{"formula": "film of ZrCoBi(110) on BeS(110)", "xc": "ML-r2SCAN+rVV10 with HSE06 band edges", "valence offset (film less substrate) [eV]": 1.9}
{"formula": "P-42m AgIn5Se8(001) on F-43m GaN(111)A", "xc": "ML-r2SCAN+rVV10 with HSE06 band edges", "valence offset (film less substrate) [eV]": 1.1}
{"formula": "film of CaS(100) on ScNiSb(110), fit 2", "xc": "ML-r2SCAN+rVV10 with HSE06 band edges", "valence offset (film less substrate) [eV]": -2.7}
{"formula": "film of WSe₂(0001) on RbLaS₂(0001)", "xc": "ML-r2SCAN+rVV10 with HSE06 band edges", "valence offset (film less substrate) [eV]": -0.7}